Estimated by a model fitted to DFT

According to estimated r2SCAN+rVV10, trigonal PtSe2(0001) on hexagonal V2AlC(0001) has a work of separation W_sep of 2.57 J/m2.
According to estimated r2SCAN+rVV10, C2/m Pt3Si(110) on I4/mmm Na4OI2(001) (remark: this method failed a lab check: work of separation) has a work of separation W_sep of 0.6 J/m2.
At the estimated r2SCAN+rVV10 level, Ir(001) on RuO2(100) (rutile structure) (remark: this method has passed no lab check, and failed one on pairs that react) shows a work of separation W_sep of 2.89 J/m2.
At the estimated r2SCAN+rVV10 level, hexagonal RhTe(10-10) on hexagonal InN(11-20) (remark: this method failed a lab check: work of separation) shows a work of separation W_sep of 0.73 J/m2.
At the estimated r2SCAN+rVV10 level, cubic PrHg(110) on orthorhombic NiSb2(101) shows a work of separation W_sep of 1.87 J/m2.
At the estimated r2SCAN+rVV10 level, Hf(0001) on MoO2(100) (tugarinovite structure) (remark: this method has passed no lab check, and failed one on pairs that react) shows a work of separation W_sep of 3.8 J/m2.
At the estimated r2SCAN+rVV10 level, Pt3Sn(111) on ScPO4(100) (zircon structure) (remark: this method failed a lab check: a work of adhesion's change between two substrates) shows a work of separation W_sep of 0.54 J/m2.
According to estimated r2SCAN+rVV10, cubic CoSi2(110) on cubic LaRh2(110) has a work of separation W_sep of 3.8 J/m2.
According to estimated r2SCAN+rVV10, F-43m NiMnSb(110) on Pm-3m ThRh3(100) has a work of separation W_sep of 4.01 J/m2.
According to estimated r2SCAN+rVV10, Ca(001) on Li2CO3(001) (zabuyelite structure) (remark: this method failed a lab check: a work of adhesion's change between two substrates) has a work of separation W_sep of 0.62 J/m2.
According to estimated r2SCAN+rVV10, cubic Ta(110) on cubic KZnF3(110) (remark: this method failed a lab check: work of separation) has a work of separation W_sep of 1.58 J/m2.
At the estimated r2SCAN+rVV10 level, Cmcm LaRh(010) on P-3m1 SnSe2(0001) (remark: this method failed a lab check: work of separation) shows a work of separation W_sep of 2.32 J/m2.
According to estimated r2SCAN+rVV10, cubic LaH2(110) on tetragonal V3S(110) has a work of separation W_sep of 1.62 J/m2.
At the estimated r2SCAN+rVV10 level, hexagonal WN(10-10) on cubic LaCd(111) shows a work of separation W_sep of 2.15 J/m2.
At the estimated r2SCAN+rVV10 level, trigonal ZrTe2(0001) on rhombohedral Y2C(0001) shows a work of separation W_sep of 1.84 J/m2.
At the estimated r2SCAN+rVV10 level, cubic PdCu3(110) on cubic NbO(110) shows a work of separation W_sep of 2.56 J/m2.